Predictions of a model fitted to DFT for known or invented materials (not simulated directly):

- La$_{2}$Y$_{2}$Sn$_{2}$Se$_{5}$S$_{5}$ [P31m, No. 157]: ML-r2SCAN+rVV10 average electron effective mass 0.31 m_0